Estimates, from a fitted model

# ML-estimated longitudinal sound velocity [km/s]; ML-estimated atomic volume Ω [Å³ per atom]; ML-estimated linear thermal expansion coefficient [10⁻⁶/K]; ML-estimated incompressibility [GPa]; ML-estimated enthalpy of formation ΔH_f [eV/atom]
Mo₀.₅W₀.₅O₃ | 5.4 13.8 10 71 -2.1
AlBCr₂ | 7.8 10.9 10 176 -0.30
Mg₀.₄Be₁.₆Si₀.₇₉Sn₀.₂Sb₀.₀₁ | 8.4 14.1 9 85 -0.07
CGe₂S | 4.44 18.2 11 39.4 0.01
Na₈Zn₁₆.₁₂Cu₁.₈₈Sb₂₈ | 3.47 26 18 42.2 -0.21
ErSnTe₃ | 2.84 32 14 32.6 -0.9
Fe₀.₃Cr₀.₇ | 6.3 11.8 11 198 0.05
molybdenum monosulfide (MoS) | 5.6 16.2 10 125 -0.69